compound  space group  method  result
Ca₂MoTeO₈  #4  ML-r²SCAN  electron effective mass m* 3.2 m0
Rb₂Y₂Sb₂Te₅P₂S₅  #62  ML-HSE06  estimated electronic band gap 1.48 eV